Source of all values: a machine-learned model estimating the named method's output, not calculations or measurements. Some random noise has been added.

In this work, the work of separation after relaxation for the AgMg (110)/Mg-terminated aluminium diboride-structured MgB2 (0001) junction incorporating 8.9 atoms/nm² of B (remark: not checked against measurements) at the ML-estimated DFT (r2SCAN) level is 1.79 J/m2.
For TaN (001) (rock salt type) covered first with 5.7 atoms of B per square nanometre and then with Ag (111) (remark: this method has passed no lab check, and failed one on pairs that react), the relaxed separation work at the ML-estimated r2SCAN+rVV10 level of theory is 2.4 J/m2.
Checked the ML-estimated r2SCAN+rVV10 work of separation (relaxed separated slabs minus the joined interface, per unit area, with the impurity on its preferred side) for an overlayer of CoAl (110) on Mo-terminated A15-structured Mo3Si (001) with F at a dose of 1.3e15 cm^-2 at the buried interface (remark: this method has passed no lab check, and failed one on pairs that react) and got 1.0 J/m2.
The ML-estimated r2SCAN+rVV10 relaxed separation energy per unit area for the Au (001)-on-GeO2 (100) (rutile type) interface carrying F impurities at 5.3e14 cm⁻² (remark: this method failed a lab check: a work of adhesion's change between two substrates) is 1.3 J/m2.
